## MnF2(110)/MgTa2O6(100)
ML-r2SCAN+rVV10 results
remark: this method failed a lab check
interfacial work of separation: 1.6 J/m²

## ZnTe(110)/PtS(101)
ML-r2SCAN+rVV10 results
remark: this method failed a lab check
interfacial work of separation: 0.8 J/m²

## InSe(0001) (P6_3/mmc)/MgSe(100)
ML-r2SCAN+rVV10 results
remark: this method failed a lab check
interfacial work of separation: 0.3 J/m²

## P-6m2 NbN(10-10) on R-3m B(10-11)
ML-r2SCAN+rVV10 results
remark: this method failed a lab check
interfacial work of separation: 2.9 J/m²